Machine-learning estimates, not calculations

Within estimated HSE06, the interstitial Co atom with charge +2 in Ge (diamond-cubic) is found to have a diffusion barrier of 0.44 eV.
Within ML-r2SCAN, Hf hopping via vacancies in Si [Fd-3m] (diamond-cubic, on Si's site, paired with a vacancy of Si, charge 0) is found to have a diffusion barrier of 2.16 eV.
Within ML-estimated HSE06, vacancy-assisted S on O sites (with V_O), q = +2 in bixbyite Y2O3 is found to have a kinetic barrier to long-range diffusion of 1.87 eV.
Within ML-r2SCAN, Mn(i) carrying total charge +1 in Sc2O3 (bixbyite) is found to have a migration enthalpy of 0.98 eV.
Vacancy-assisted Lu on Si sites (with V_Si) in CoSi2 [Fm-3m] (fluorite-type) was studied in ML-predicted r2SCAN, where its migration barrier equals 2.26 eV.
Cu_int in the +2 charge state in bulk hexagonal BN was studied in estimated r2SCAN, where its migration barrier equals 0.28 eV.
Vacancy-mediated Bi_Si (V_Si partner) [+1] in 3C-SiC was studied in estimated r2SCAN, where its energy barrier for diffusion (excluding formation) equals 6.47 eV.
Interstitial Fe carrying total charge +3 in GaAs (zinc-blende) was studied in surrogate HSE06, where its migration barrier equals 0.92 eV.
B atom at an interstitial site carrying total charge -1 in β-Ga2O3 was studied in ML-predicted r2SCAN, where its migration barrier equals 1.68 eV.
Vacancy-mediated Se_O (V_O partner) carrying total charge 0 in θ-Al2O3 was studied in ML-HSE06, where its migration barrier equals 4.44 eV.
Ru migration by the interstitial mechanism in ZrO2 [P42/nmc] (tetragonal, charge +4) was studied in ML-HSE06, where its kinetic barrier to long-range diffusion equals 2.78 eV.
As interstitial in charge state -1 in ZnTe [F-43m] (zinc-blende) was studied in ML-estimated r2SCAN, where its rate-limiting migration barrier equals 0.57 eV.
Al on the In site paired with a In vacancy in the -3 charge state in InP (zinc-blende) was studied in estimated HSE06, where its migration barrier equals 2.35 eV.